Crystal; Space group; Case; Method; Surface energy per unit area [J/m2]
KSn2I4Cl; Cmcm; (130) surface; ML-r2SCAN meta-GGA; 0.05
ScMg2(10-10); P63/mmc, No. 194; -; ML-r2SCAN meta-GGA; 1.00